Estimated by a model fitted to DFT

{"compound": "C2/c LaNbO4(22-1) covered by I4/mmm In(110)", "method": "estimated r²SCAN+rVV10", "remark": "this method failed a lab check: work of separation", "work of separation W_sep [J m-2]": 0.66}
{"compound": "Pm-3m MgAu(100) on P63/mmc AuSn(10-10)", "method": "estimated r²SCAN+rVV10", "work of separation W_sep [J m-2]": 1.73}
{"compound": "P63/mmc Ta2GaC(0001) on R-3m RbHoO2(10-11)", "method": "estimated r²SCAN+rVV10", "remark": "this method failed a lab check: work of separation", "work of separation W_sep [J m-2]": 0.79}
{"compound": "Fm-3m Ag(110) covered by P21/m TaSe3(10-2)", "method": "estimated r²SCAN+rVV10", "work of separation W_sep [J m-2]": 1.01}
{"compound": "Pa-3 CuS2(110) covered by P4/mmm TiAl(001)", "method": "estimated r²SCAN+rVV10", "work of separation W_sep [J m-2]": 5.49}
{"compound": "Pnma LaFeO3(100) covered by Fd-3m ZrMo2(110)", "method": "estimated r²SCAN+rVV10", "remark": "this method failed a lab check: work of separation", "work of separation W_sep [J m-2]": 2.79}
{"compound": "P63/mmc Hf(10-11) on Fm-3m KF(100)", "method": "estimated r²SCAN+rVV10", "remark": "this method failed a lab check: work of separation", "work of separation W_sep [J m-2]": 0.63}
{"compound": "P63/mmc V2AlC(10-10) covered by Fm-3m TaC(100)", "method": "estimated r²SCAN+rVV10", "work of separation W_sep [J m-2]": 1.56}
{"compound": "P-3m1 SnSe2(0001) covered by I41/amd TbPO4(110)", "method": "estimated r²SCAN+rVV10", "work of separation W_sep [J m-2]": 0.22}
{"compound": "Pnma SnSe(100) covered by P63/mmc Ru(0001)", "method": "estimated r²SCAN+rVV10", "remark": "this method failed a lab check: work of separation", "work of separation W_sep [J m-2]": 1.79}
{"compound": "P-3m1 Sm2O2Se(01-11) covered by Fm-3m SnTe(110)", "method": "estimated r²SCAN+rVV10", "work of separation W_sep [J m-2]": 0.31}
{"compound": "Fd-3m Si(110) covered by Fddd Sc2Se3(001)", "method": "estimated r²SCAN+rVV10", "work of separation W_sep [J m-2]": 1.39}
{"compound": "R-3m HgIn(10-14) covered by Fm-3m Cu(100)", "method": "estimated r²SCAN+rVV10", "work of separation W_sep [J m-2]": 2.13}
{"compound": "Al(111) on PtCoO2(11−20) (delafossite structure)", "method": "estimated r²SCAN+rVV10", "remark": "this method has passed no lab check, and failed one on pairs that react", "work of separation W_sep [J m-2]": 3.31}
{"compound": "P4/nmm LiOH(001) on Pnnm FeP2(001)", "method": "estimated r²SCAN+rVV10", "work of separation W_sep [J m-2]": 0.47}
{"compound": "Fd-3m LaPt2(111) covered by R-3m Ti8C5(0001)", "method": "estimated r²SCAN+rVV10", "work of separation W_sep [J m-2]": 3.35}
{"compound": "La(111) on SiO2(101) (α-cristobalite structure)", "method": "estimated r²SCAN+rVV10", "remark": "this method failed a lab check: a work of adhesion's change between two substrates", "work of separation W_sep [J m-2]": 0.34}
{"compound": "I-43m Pd16S7(110) covered by Pm-3m MgAu(110)", "method": "estimated r²SCAN+rVV10", "work of separation W_sep [J m-2]": 2.46}
{"compound": "P63/mmc Hf(10-10) covered by P63/mmc Ti(10-11)", "method": "estimated r²SCAN+rVV10", "work of separation W_sep [J m-2]": 3.99}
{"compound": "Cmcm BaPd(010) covered by P63/mmc Tm(0001)", "method": "estimated r²SCAN+rVV10", "work of separation W_sep [J m-2]": 1.45}
{"compound": "P6/mmm LaCu2(10-11) covered by P-3m1 Ag2F(10-10)", "method": "estimated r²SCAN+rVV10", "work of separation W_sep [J m-2]": 2.73}
{"compound": "CoAl(110) on CaF2(111) (fluorite structure)", "method": "estimated r²SCAN+rVV10", "remark": "this method failed a lab check: a work of adhesion's change between two substrates", "work of separation W_sep [J m-2]": 0.38}
{"compound": "P63/mmc Re(10-10) covered by Pm-3m MgPd(111)", "method": "estimated r²SCAN+rVV10", "work of separation W_sep [J m-2]": 3.32}
{"compound": "P-42m AgIn5Se8(001) covered by F-43m GaSb(100)", "method": "estimated r²SCAN+rVV10", "work of separation W_sep [J m-2]": 0.64}
{"compound": "P-3m1 Ag2BaS2(0001) covered by P6/mmm LaGa2(10-11)", "method": "estimated r²SCAN+rVV10", "remark": "this method failed a lab check: work of separation", "work of separation W_sep [J m-2]": 1.36}
{"compound": "Pm-3n V3Sb(100) covered by P63/mmc MnAs(10-11)", "method": "estimated r²SCAN+rVV10", "work of separation W_sep [J m-2]": 3.01}
{"compound": "Fm-3m Co2FeAl(111) covered by Pm-3m LaSn3(111)", "method": "estimated r²SCAN+rVV10", "work of separation W_sep [J m-2]": 2.95}
{"compound": "Pnma Ca2Si(001) on I4/mmm La2O2Te(101)", "method": "estimated r²SCAN+rVV10", "work of separation W_sep [J m-2]": 0.8}
{"compound": "MoSi2(001) with a TiAl(101) overlayer", "method": "estimated r²SCAN+rVV10", "remark": "this method has passed no lab check, and failed one on pairs that react", "work of separation W_sep [J m-2]": 3.54}
{"compound": "P42/nmc ZrO2(100) covered by Fm-3m Rb2TeCl6(110)", "method": "estimated r²SCAN+rVV10", "work of separation W_sep [J m-2]": 0.35}
{"compound": "R-3m AgInO2(01-12) covered by Fm-3m Pd(111)", "method": "estimated r²SCAN+rVV10", "remark": "this method failed a lab check: work of separation", "work of separation W_sep [J m-2]": 1.67}
{"compound": "Immm RbO(011) covered by I-42d CaGeN2(110)", "method": "estimated r²SCAN+rVV10", "work of separation W_sep [J m-2]": 0.47}